ML-DFT (r2SCAN) predicts that La2Y3Pt2 (20-1) in No. 12 has a work function of 2.9 eV. ML-DFT (r2SCAN) predicts that ScZrTiIn (001) in No. 129 has a work function of 3.6 eV. ML-DFT (r2SCAN) predicts that the (11-26) surface of Ni3O in R-3c has a work function of 4.6 eV. ML-r²SCAN+rVV10 gives Ag2Nb2S5 (010) in No. 25 a work function of 5.2 eV.